| Formula | Space group | Functional | Mean lattice thermal conductivity with one isotope of each element at 300 K by the Boltzmann equation in r2SCAN [W/(m K)] |
|---|---|---|---|
| monoclinic GaSc3Na4Si8O24 | P2, no. 3 | ML-r2SCAN meta-GGA | 3.7 |